- amorphous Al45Si41Ca14 oxide: ML-r2SCAN+rVV10 (remark: a learned potential made the glass) energy of formation ΔE_f -3.14 eV/atom
- Al₄PdNaAs₂ (#166): ML-DFT-PBEsol bulk modulus B 60 GPa
- bilayer Ca₂Ge: ML-r2SCAN+rVV10 (remark: this method failed a lab check) ideal work of separation 0.339 J/m²
- FeLaF₆ (#148): ML-r2SCAN+U formation energy per atom -3.53 eV/atom